| crystal | functional | interfacial energy [J/m^2] |
|---|---|---|
| Co2Si on AlN(10-10) | ML-DFT (r2SCAN) | 2.66 |